Surrogate-model predictions

compound & symmetry & case & functional & remark & charge-state transition level (+1/+2) referenced to the VBM [eV] \\
\hline
h-boron nitride & P6_3/mmc & N_B–Nb_B center & ML-predicted HSE06 & shallow levels aren't counted & 1.42 \\